ML-r2SCAN predicts that the (301) facet of Cu3Hf4O12Sr [Im-3] has an E_surf of 1.59 J/m^2. ML-r2SCAN gives the (001) facet of As2BaO8Zr [C2/m] an E_surf of 0.63 J/m^2. ML-r2SCAN predicts that the (11-20) surface of HfV3Ga2N2 [P3m1] has an E_surf of 1.93 J/m^2. ML-r2SCAN gives the (100) facet of B2FeTb [Pnma] an E_surf of 2.19 J/m^2. ML-r2SCAN gives the (10-10) facet of Cd5Mg10Sb6Si3 [P31m] an E_surf of 0.56 J/m^2. ML-r2SCAN gives the (01-18) facet of AlNa12O15 [R-3m] an E_surf of 0.53 J/m^2. ML-r2SCAN gives the (10-10) surface of SiMg2Bi9 [P63/mmc] an E_surf of 0.26 J/m^2. ML-r2SCAN predicts that the (10-12) facet of Al3Au5Hf2Ru3V9 [P-3m1] has an E_surf of 2.08 J/m^2. ML-r2SCAN gives the (001) surface of YMg5Ge [I4/mmm] an E_surf of 0.77 J/m^2. ML-PBEsol gives the (10-1) surface of ZrNb5 [P-1] an E_surf of 2.28 J/m^2. ML-r2SCAN gives the (221) facet of O4Ra3Sr [Pm-3m] an E_surf of 0.49 J/m^2. ML-r²SCAN+D4 predicts that the (010) facet of Se2Si [P2/c] has an E_surf of 0.10 J/m^2. ML-r²SCAN+rVV10 predicts that the (101) facet of Ca5I6S2 [C2/m] has an E_surf of 0.27 J/m^2. ML-r²SCAN+U predicts that the (110) surface of HgMoS4 [C2/c] has an E_surf of 0.12 J/m^2. ML-r2SCAN gives the (001) facet of S2Ta3 [I4/mmm] an E_surf of 0.19 J/m^2. ML-r²SCAN+rVV10 predicts that the (11-20) surface of GdHg8Zn7PSe8Te7 [R3m] has an E_surf of 0.41 J/m^2.